Predictions of a model fitted to DFT for possibly hypothetical materials.

Q: What does ML-r2SCAN give for the (101) surface of Bi2TeSe6 (space group C2/m)?
A: The surface energy γ is 0.16 J/m^2.